# Predictions of a model fitted to DFT for known or invented materials (not simulated directly)

tetragonal WONCl (I4/m) / ML-r2SCAN+rVV10 / shear modulus of elasticity 21.5 GPa
hexagonal Hf12Ca2P7 (P6_3mc) / ML-r²SCAN / shear modulus of elasticity 72 GPa
triclinic Sr3As2O6 (P-1) / ML-r²SCAN / shear modulus of elasticity 27.1 GPa
SbP3O9 (C2221) / ML-r²SCAN / shear modulus of elasticity 23.0 GPa